Rough figures, taken from calculations and perturbed at random

formula	system	theory	transition level below conduction band (+2/0) [eV]
zircon, ZrSiO4	F occupying one O site and the P-on-Si substitution side by side	approximate HSE06	2.45